All results below come from a machine-learned surrogate that estimates what the named method would give; none is a calculation or measurement. Some random noise has been added.

The segregation energy (best interface site versus semiconductor bulk, negative values favour pile-up) obtained with ML-r2SCAN for the Ta interstitial where ZrSi2 (C49) meets SiGe(110) (remark: an idealized interface) is about -2.2 eV.
Density functional theory with ML-r2SCAN puts the interfacial work of separation (both surfaces relaxed, impurity retained by the one that binds it more strongly) for the Au(001)/ReB2(10-10) (rhenium diboride structure) stack with C at an areal density of 12.3 nm^-2 between the layers (remark: not checked against measurements) at 1.1 J/m2.
The ML-r2SCAN prediction for the segregation energy (minimum dopant energy over interface sites minus its energy within the semiconductor) of one As atom in place of a host Si atom at the buried interface of W-covered Si(111) (remark: an idealized interface) is -0.5 eV.
In the case of an interface between amorphous Ta0.7Ga0.3O2.2 and Si(001) containing one Bi atom in place of a host Si atom (remark: an idealized interface; a learned potential made the glass), the dopant segregation energy from ML-r2SCAN is -0.42 eV.
Checked the ML-r2SCAN interfacial work of separation (both surfaces relaxed, impurity retained by the one that binds it more strongly) for RuAl(110) on Mg-ended KMgF3(001) (cubic perovskite structure) with S at a dose of 7.4e14 cm^-2 trapped beneath the film (remark: not checked against measurements) and got 0.0 J/m².
In this work, the defect-defect binding energy for the O vacancy paired with La occupying one Hf site at nearest-neighbour distance in HfSiO4 (I41/amd) (remark: all defects neutral) at the ML-HSE06 level is about 4.8 eV.
The ML-HSE06 number for the neutral-state binding energy of N on the O sublattice next to C at an interstitial site in LaAlO3 is about 3.26 eV.
Modelling the Ta(110)/TiO2-ended SrTiO3(001) (cubic perovskite structure) interface after the addition of S impurities at 7.2e14 cm⁻² (remark: not checked against measurements) with ML-r2SCAN, one finds that the relaxed separation energy per unit area is about 0.5 J/m².
